Predictions of a model fitted to DFT for possibly hypothetical materials:

ML-r2SCAN+rVV10 with HSE06 band edges gives a cubic HfN (100) contact on cubic BaTe (100) (remark: this method failed a lab check) an n-SBH of -0.08 eV. ML-r2SCAN+rVV10 with HSE06 band edges predicts that P-6m2 ZrTe(10-11) on R-3m Bi2Te3(0001) (remark: this method failed a lab check) has an n-SBH of -0.73 eV. ML-r2SCAN+rVV10 with HSE06 band edges predicts that R3m NiS(11-20) on P-3m1 Ge2As2Te5(0001) (remark: this method failed a lab check) has an n-SBH of 0.32 eV. ML-r2SCAN+rVV10 with HSE06 band edges predicts that a L10 MnPt (001) contact on orthorhombic AlGaN2 (110) [wurtzite (10-10)], lattice match 2 (remark: this method failed a lab check) has an n-SBH of 2.01 eV. ML-r2SCAN+rVV10 with HSE06 band edges gives a δ-NbN (100) contact on tetragonal AgTaF6 (102) (remark: this method failed a lab check) an n-SBH of 1.60 eV. ML-r2SCAN+rVV10 with HSE06 band edges gives Pm-3m ZrIr3(111) on P-3m1 MgO2H2(0001) (remark: this method failed a lab check) an n-SBH of 3.63 eV. ML-r2SCAN+rVV10 with HSE06 band edges predicts that a β′-TaRu (110) contact on tetragonal CuGaS2 (101) (remark: this method failed a lab check) has an n-SBH of 1.04 eV. ML-r2SCAN+rVV10 with HSE06 band edges predicts that a perovskite Ti3AlC (100) contact on tetragonal InGaAs2 (100) [zincblende (110)] (remark: this method failed a lab check) has an n-SBH of -0.12 eV. ML-r2SCAN+rVV10 with HSE06 band edges predicts that P63/mmc Ti2InN(10-10) on Fm-3m LaN(100) (remark: this method failed a lab check) has an n-SBH of -0.44 eV. ML-r2SCAN+rVV10 with HSE06 band edges gives a hexagonal Ti5Si3 (0001) contact on enargite Cu3AsS4 (010) (remark: this method failed a lab check) an n-SBH of 0.44 eV. ML-r2SCAN+rVV10 with HSE06 band edges predicts that a cubic ScSb (100) contact on zinc-blende ZnTe (100), lattice match 2 (remark: this method failed a lab check) has an n-SBH of 1.54 eV. ML-r2SCAN+rVV10 with HSE06 band edges predicts that a hexagonal PdTe (10-10) contact on cubic BaSe (100), lattice match 2 (remark: this method failed a lab check) has an n-SBH of 1.77 eV. ML-r2SCAN+rVV10 with HSE06 band edges gives Im-3m Nb(111) on P63/mmc AgAlO2(10-10) (remark: this method failed a lab check) an n-SBH of 0.72 eV. ML-r2SCAN+rVV10 with HSE06 band edges predicts that a C40 NbGe2 (0001) contact on fluorite CaF2 (111) (remark: this method failed a lab check) has an n-SBH of 3.09 eV. ML-r2SCAN+rVV10 with HSE06 band edges gives a hexagonal CuS (0001) contact on rhombohedral Y6WO12 (10-11) (remark: this method failed a lab check) an n-SBH of 0.87 eV. ML-r2SCAN+rVV10 with HSE06 band edges gives a TiSi2 (111) (Fddd) contact on cubic CuBr (110) (remark: this method failed a lab check) an n-SBH of 1.28 eV.